* Sr2La6Cu3IrO16 (C2/m): ML-DFT-r2SCAN slope of ln(magnetic moment) vs. ln(volume) 0.21
* FeGa2 (Fd-3m): ML-DFT-r2SCAN slope of ln(magnetic moment) vs. ln(volume) 1.43
* HfZn32Cr12Ga3Rh14 (R3): ML-DFT-r2SCAN slope of ln(magnetic moment) vs. ln(volume) 0.67
* Mg3NiO4 (I4/mmm): ML-r2SCAN+U slope of ln(magnetic moment) vs. ln(volume) 0.03
* Sr2Mo3WO9 (C2): ML-r2SCAN+U slope of ln(magnetic moment) vs. ln(volume) 0.48
* AgAlCr4Se8 (F-43m): ML-DFT-r2SCAN slope of ln(magnetic moment) vs. ln(volume) 0.46
* CrRh3Ir2 (Cmmm): ML-DFT-r2SCAN slope of ln(magnetic moment) vs. ln(volume) 2.60
* Sc5CoSn4 (P4/mmm): ML-DFT-r2SCAN slope of ln(magnetic moment) vs. ln(volume) 1.03
* Y5Ni2Ga (I4/mcm): ML-DFT-r2SCAN slope of ln(magnetic moment) vs. ln(volume) 2.34
* Co(CH4N2Se)2(SeCN)2 (P-1): ML-r2SCAN+rVV10 slope of ln(magnetic moment) vs. ln(volume) -0.01
* Ta6CuIr (Pm-3): ML-DFT-r2SCAN slope of ln(magnetic moment) vs. ln(volume) 4.18
* Zr6Ir7Al16 (Fm-3m): ML-DFT-r2SCAN slope of ln(magnetic moment) vs. ln(volume) 0.95